# Output of a DFT surrogate for real and hypothetical materials

We ran ML-r2SCAN on the (100) surface plane of Ba1 Sc2 Te4 (Pnma) (from the bulk band edges) and found that its ionization potential (IP) is 3.98 eV.
We ran ML-r2SCAN+U on the (101) surface plane of Ba23 O32 Pd1 Sr8 (P4/mmm) (from the bulk band edges) and found that its ionization potential (IP) is 2.85 eV.
When the (101) surface of Pt15IrSe16 (Fmmm) (from the bulk band edges) is calculated with ML-r2SCAN, the ionization potential (IP) is 5.48 eV.
We ran ML-r2SCAN on the (11-24) surface of KZnAs (P63/mmc) (from the bulk band edges) and found that its ionization potential (IP) is 3.62 eV.